Estimated by a model fitted to DFT

{"compound": "TiAl(101) deposited on NiSi(001)", "method": "estimated r²SCAN+rVV10", "separation work [J/m^2]": 3.51}
{"compound": "Ni(100) deposited on NiS(11-20)", "method": "estimated r²SCAN+rVV10", "separation work [J/m^2]": 3.06}
{"compound": "Pna21 BiInO3(100) on Pm-3m UO3(110)", "method": "estimated r²SCAN+rVV10", "separation work [J/m^2]": 1.88}
{"compound": "LuMg(110) deposited on TbHg(110)", "method": "estimated r²SCAN+rVV10", "separation work [J/m^2]": 2.42}
{"compound": "ScB2(10-11) deposited on TiRu(110)", "method": "estimated r²SCAN+rVV10", "separation work [J/m^2]": 4.46}
{"compound": "I222 Ag2BaSnS4(100) on F-43m BeTe(111)A", "method": "estimated r²SCAN+rVV10", "separation work [J/m^2]": 0.84}
{"compound": "P63/mmc TiSe(10-10) on Pnma Na2S5(001)", "method": "estimated r²SCAN+rVV10", "remark": "this method failed a lab check: work of separation", "separation work [J/m^2]": 1.27}
{"compound": "MgPd(110) deposited on RbNdSe2(10-14)", "method": "estimated r²SCAN+rVV10", "remark": "this method failed a lab check: work of separation", "separation work [J/m^2]": 0.89}